Machine-learning estimates, not calculations

Crystal  Functional  Work of separation [J/m²]
Al(100)/ZrGe2(010) stack  surrogate r²SCAN+rVV10  2.5
cubic C(111)/rhombohedral MoS2(0001) stack  surrogate r²SCAN+rVV10  0.9